Surrogate-model predictions (not first-principles results)

With ML-r2SCAN+rVV10 with HSE06 band edges, we obtain for the hexagonal NbAu₂ (112̄0)/rhombohedral Ga₂O₃ (011̄2) interface, fit 2 (remark: this method failed a lab check) an electron injection barrier of 0.99 eV.
Calculations on the (100) facet of AsO₂Y₂ (P4₂/mnm, #136) with ML-r2SCAN meta-GGA yield a surface energy per unit area of 0.94 J m⁻².